Compound  Symmetry  Functional  R (below E<sub>g</sub>)
Ca2SnSe4  Pnma  ML-r2SCAN and r2SCAN+rVV10  0.152
Sc2MoO6  Pbcn  ML-HSE06  0.143
AsLiNiO<sub>4</sub>  Cmcm, no. 63  ML-HSE06  0.086
Ba<sub>3</sub>BeO<sub>4</sub>  Pm-3m, no. 221  ML-HSE06  0.099
Br<sub>5</sub>CoTl<sub>3</sub>  I4/mcm, no. 140  ML-HSE06  0.133
CaB2C2  Cmce  ML-HSE06  0.263
CoO<sub>10</sub>P<sub>2</sub>Ta<sub>2</sub>  P2<sub>1</sub>/c, no. 14  ML-HSE06  0.092
Cu<sub>3</sub>Li<sub>2</sub>O<sub>14</sub>Se<sub>4</sub>  C2/c, no. 15  ML-r2SCAN  0.095
AlCuSe<sub>4</sub>Si  I-4, no. 82  ML-HSE06  0.183
LaCrSbO6  P312  ML-HSE06  0.121
NaPrSe<sub>2</sub>  Cmce, no. 64  ML-HSE06  0.166
As<sub>2</sub>P<sub>2</sub>S<sub>3</sub>Se<sub>3</sub>  Cm, no. 8  ML-r2SCAN and r2SCAN+rVV10  0.270
H<sub>9</sub>LuMg<sub>3</sub>Ru<sub>2</sub>  P6<sub>3</sub>/mmc, no. 194  ML-r2SCAN and HSE06  0.179
ClEuMoO<sub>4</sub>  P2<sub>1</sub>/c, no. 14  ML-HSE06  0.102
As<sub>2</sub>NiO<sub>7</sub>Zn  P6<sub>3</sub>/mmc, no. 194  ML-r2SCAN+U and HSE06  0.093
Br<sub>2</sub>Na  Pnna, no. 52  ML-HSE06  0.094